- crystalline YRu on amorphous HfO2 with 4.5 O/nm² between them: ML-r2SCAN (remark: a learned potential made the glass; this method failed a lab check) effective gate work function φm,eff 3.5 eV
- junction between Sn0.03125Ge0.96875 and Si0.34375Ge0.625Sn0.03125 (substrate: Si(110)): ML-HSE06 + spin-orbit coupling (remark: this method failed a lab check) conduction-band offset (second layer minus the first layer) 0.0 eV
- KLaF4 [Pnma]: ML-r²SCAN+rVV10 formation energy -3.9 eV/atom
- junction between Ca0.5Ba0.5TiO3 and Pb0.5Ba0.5SnO3 (substrate: SrZr0.75Sn0.25O3(001)): an ML model of a dielectric-dependent hybrid + spin-orbit coupling (remark: this method failed a lab check) conduction-band offset (second layer minus the first layer) -0.4 eV